Within ML-r²SCAN+rVV10, hexagonal CaTa3Se6 (calcium tantalum selenide) [P63/mcm] is found to have a ρ_calc of 7.64 g/cm³.
MgTiIrZn [P4mm] was studied in ML-r²SCAN, where its spectral width of the hyperbolic regime equals 0.000 eV.
Within ML-r²SCAN+rVV10, orthorhombic LiBi2Te3 (lithium bismuth telluride) [Immm] is found to have a volume per atom of 30.6 Å^3/atom.
tetragonal Zr6Au5In intermetallic [P-4m2] was studied in ML-r²SCAN, where its interband contribution to ε2 at 1.5 eV equals 17.3.
Within ML-HSE06+SOC, GaAs0.5625Sb0.4375/In0.4375Ga0.5625As on GaAs0.375Sb0.625(001) is found to have an estimated band gap of GaAs0.5625Sb0.4375 of 0.58 eV.
Within ML-r²SCAN+rVV10, triclinic CuZnGaSe3 (copper zinc gallium selenide) [P1] is found to have an energy separation to the next conduction band of 1.42 eV.
orthorhombic Na9Cu7O8 (sodium copper oxide) [Amm2] was studied in ML-r²SCAN, where its summed IR intensity ΣI_IR equals 5483 km/mol.
RbGa3Cr2O8(OH)6 [R-3m] was studied in ML-r²SCAN, where its vibrational free energy at 50 K equals 128.2 meV/atom.